ML-r²SCAN predicts that ScAlTiO5 in Amm2 has a hole effective mass of 1.96 mₑ.
ML-r²SCAN gives triclinic Mg₅SrSe₆ in #1 a hole effective mass of 1.36 mₑ.
ML-HSE06 with spin-orbit coupling where it matters, averaged at 300 K, over all directions gives triclinic AlLiGe₇Se₉ in #2 (carriers: holes) an average hole effective mass (HSE06) of 0.72 mₑ.
ML-r2SCAN+rVV10 predicts that triclinic SrC₁₂N₄F₁₀Br₂ in #2 has a hole effective mass of 5.5 mₑ.
ML-r²SCAN predicts that Ag3PO4 in P-43n has a hole effective mass of 1.80 mₑ.
ML-r²SCAN predicts that monoclinic TaGaSr₄O₈ in #14 has a hole effective mass of 8.3 mₑ.
ML-r2SCAN+U gives rhombohedral TlGaSe₂O₈ in #148 a hole effective mass of 4.8 mₑ.
ML-r2SCAN+rVV10 gives monoclinic Te₁₁H₁₅As₃O₂ in #15 a hole effective mass of 0.96 mₑ.
ML-r2SCAN+rVV10 gives trigonal CeLiCsCl₆ in #163 a hole effective mass of 14.6 mₑ.
ML-r²SCAN predicts that orthorhombic CrNdS₃ in #62 has a hole effective mass of 0.74 mₑ.
ML-r²SCAN predicts that tetragonal GaTeSbO₆ in #102 has a hole effective mass of 1.51 mₑ.
ML-r2SCAN+rVV10 gives orthorhombic HfCu₂Rb₂Te₄ in #21 a hole effective mass of 0.81 mₑ.
ML-r2SCAN+rVV10 gives orthorhombic SnGe₃Te₄O₄ in #64 a hole effective mass of 0.66 mₑ.
ML-r2SCAN+rVV10 predicts that trigonal Ba₆N₃At₂Cl in #164 has a hole effective mass of 2.09 mₑ.
ML-r2SCAN+rVV10 predicts that monoclinic CrTlP₂O₇ in #5 has a hole effective mass of 7.2 mₑ.
ML-r2SCAN+rVV10 gives monoclinic C₄H₁₁N₂O₆P in #4 a hole effective mass of 10.7 mₑ.
ML-r2SCAN+rVV10 predicts that tetragonal In₅CuTe₈ in #111 has a hole effective mass of 0.77 mₑ.
ML-r²SCAN predicts that orthorhombic CsSb₂Cl₇ in #62 has a hole effective mass of 3.8 mₑ.
ML-r2SCAN+rVV10 gives rhombohedral Ba₃MgBr₈ in #166 a hole effective mass of 1.82 mₑ.
ML-r2SCAN+rVV10 gives monoclinic C₁₆H₁₄CuO₆ in #14 a hole effective mass of 13.3 mₑ.
ML-r2SCAN+rVV10 gives rhombohedral KRbI₂ in #166 a hole effective mass of 2.45 mₑ.
ML-r2SCAN+rVV10 predicts that orthorhombic AsSe in #19 has a hole effective mass of 1.23 mₑ.
ML-r2SCAN+rVV10 gives monoclinic Sb₂As₃Se₉ in #14 a hole effective mass of 1.56 mₑ.
ML-r²SCAN gives triclinic TaGaLi₄O₆ in #2 a hole effective mass of 3.05 mₑ.